Estimates, from a fitted model

The ML-estimated band gap exhibited by Ca0.7Sr0.3SnB2O6 is 5.24 eV.